Machine-learning estimates, not calculations

3C-SiC [F-43m], Bi on Si's site next to Cl on C's site by ML-estimated HSE → association energy (Bi_Si^+ + Cl_C^2+ → (Bi_Si-Cl_C)^3+, positive means attraction) -0.84 eV